Neural-network predictions (not calculations)

formula, symmetry, case, functional, VBM depth below vacuum [eV]
K2LiAlP2, Ibam, (010) surface, ML-r²SCAN, 1.66
Y₂MgHfS₆ (001) surface, No. 14, -, ML-r2SCAN+rVV10, 6.01
AgIn2PSe2, I-4m2, (001) surface, ML-r²SCAN, 5.50
Gd3ScSb12O36, Cm, (010) surface, ML-r²SCAN, 6.87
Tl₃MnO₃ (101) surface, No. 2, -, ML-r²SCAN, 4.15
MgBi₂Se₂F₄ (001) surface, No. 139, -, ML-r²SCAN, 6.22
FrRbSe₃ (001) surface, No. 14, -, ML-r²SCAN, 3.57
TlVN₂F₂ (111̄) surface, No. 4, -, ML-r2SCAN+rVV10, 6.31
Co₂TeP₂O₉ (110) surface, No. 1, -, ML-r2SCAN+rVV10, 6.41
Mg3Ge3O6N2, R-3m, (01-12) surface, ML-r²SCAN, 5.78
Rb₅CuO₂S (100) surface, No. 123, -, ML-r2SCAN+rVV10, 1.87
Sc₄SeS₃F₄ (010) surface, No. 63, -, ML-r²SCAN, 6.33
NaNbO3, R-3, (0001) surface, ML-r2SCAN+rVV10, 5.55
CaInP12ON21, P21/m, (110) surface, ML-r2SCAN+rVV10, 5.76
Na2Ga2Te3Se, Pmn21, (110) surface, ML-r2SCAN+rVV10, 5.27
KCrTiO₄ (001) surface, No. 115, -, ML-r²SCAN, 1.75